Estimates, from a fitted model

For each compound: ML-estimated band gap [eV]; ML-estimated Debye temperature [kelvins]; ML-estimated polycrystalline shear modulus [gigapascals]
CsYbAs2O7 is 3.62 297 28
Mo0.26W0.74S1.62Se0.38 is 1.95 268 41
Bi2HIO2 is 1.85 161 17
Zn(YO3)2 is 4.61 460 55
OsSbTe0.4S0.6 is 0.67 338 90
CsSb0.92As0.08P2O8 is 4.46 331 25
Ba0.3Ca2.7Al2As4 (barium calcium aluminum arsenide) (space group C2/c) is 1.48 303 32
AsAlO3 is 4.86 436 39